Rough figures, taken from calculations and perturbed at random

At the approximate HSE06 level, a vacancy left by a missing N atom immediately neighbouring Sc on the Al sublattice in wurtzite AlN (P63mc) shows a reaction energy gain for Sc_Al(0) + v_N(0) → Sc_Al–v_N(0) of 0.67 eV. According to approximate HSE06, the nearest-neighbour pair of F at a site normally held by O and a single Ti vacancy in anatase TiO2 has a binding energy when E_F lies at the conduction band's bottom of 0.52 eV. At the approximate HSE06 level, a complex of substitutional Li on the Ga sublattice and a Li atom at an interstitial site in β-Ga2O3 shows a E_B (neutral) of 4.43 eV. At the approximate HSE06 level, the C_O substitutional defect directly beside Ge substituting for Al in alpha-Al2O3 (remark: C_O–Ge_Al(+5) may not be converged; C_O(+4) may not be converged) shows a fixed-charge binding energy for C_O(+4) + Ge_Al(+1) → C_O–Ge_Al(+5) of -1.44 eV. According to approximate HSE06, a nearest-neighbor pair of a Zn atom occupying a Ga site and a Li_Zn substitution in InGaZnO4 (P2/m) (an ordered alloy) has a binding energy (positive if they attract) (Li_Zn(-1) + Zn_Ga(0) → Li_Zn–Zn_Ga(-1)) of 0.37 eV. At the approximate HSE06 level, a complex of a Pt_Si substitution and S on the Si site in silicon shows a complex binding energy, Pt_Si(0) + S_Si(+1) → Pt_Si–S_Si(+1) of 1.49 eV. At the approximate HSE06 level, a V_B vacancy beside Be at a B site in BN (F-43m) (remark: Be_B–v_B can rearrange into a lower defect) shows a binding energy, neutral complex from neutral partners of 1.12 eV. According to approximate HSE06, carbon substituting for oxygen beside a carbon atom occupying an oxygen site in monoclinic HfO2 (remark: a level of C_O–C_O may be missing) has a pair binding energy at total charge -1 of 3.32 eV. At the approximate HSE06 level, Ge in place of one Ga atom beside C substituting for Ga in α-GaN shows a binding energy (positive if they attract) (C_Ga(+1) + Ge_Ga(+1) → C_Ga–Ge_Ga(+2)) of 0.32 eV. At the approximate HSE06 level, a complex of the F_O substitutional defect and a single F atom replacing O at nearest-neighbour separation in bixbyite Y2O3 shows a binding energy (positive if they attract) (F_O(-1) + F_O(-1) → F_O–F_O(-2)) of -0.57 eV. According to approximate HSE06, a complex of the Sr vacancy and the La_Sr substitutional defect at nearest-neighbour separation in tetragonal SrTiO3 (I4/mcm) (remark: sensitive to the host's soft mode; the perfect host can distort, which the reference lacks) has a binding energy (positive if they attract) (La_Sr(+1) + v_Sr(-2) → La_Sr–v_Sr(-1)) of -0.08 eV. At the approximate HSE06 level, an O atom at an interstitial site beside P replacing a Si atom in zinc-blende SiGe (an ordered alloy) (remark: P_Si–O_i(+1) can rearrange into a lower defect; P_Si(+1) can rearrange into a lower defect) shows a binding energy (positive if they attract) (Fermi level at the valence band's top) of 0.23 eV. At the approximate HSE06 level, a nearest-neighbor pair of Si replacing a Ga atom and a Si atom occupying a Ga site in cubic GaP shows a stabilization energy of the pair in Si_Ga(+1) + Si_Ga(+1) → Si_Ga–Si_Ga(+2) of -0.39 eV. According to approximate HSE06, a complex of a S_Ge substitution and antimony on the germanium site in diamond-cubic Ge (Fd-3m) has a binding energy of the neutral pair of 0.56 eV. According to approximate HSE06, N on Te's site next to P on Te's site in cubic ZnTe has a binding energy for E_F pinned at mid-gap of -0.2 eV. According to approximate HSE06, a vacant Ga site as a nearest neighbour of the Si_As substitutional defect in zinc-blende GaAs (F-43m) (remark: Si_As–v_Ga can rearrange into a lower defect; v_Ga can rearrange into a lower defect) has a pair binding energy (Si_As(-1) + v_Ga(-1) → Si_As–v_Ga(-2)) of -0.06 eV.